NaPN2 (I-42d) by ML-r2SCAN+rVV10 → isotropic average of the lattice thermal conductivity tensor at 300 K without isotopic disorder (phonon Boltzmann equation, r2SCAN meta-GGA) 19.9 W m⁻¹ K⁻¹
(001)-oriented Ba2PaPuO6 surface (P21/c) by ML-r2SCAN+U+rVV10 → ionization potential 2.27 eV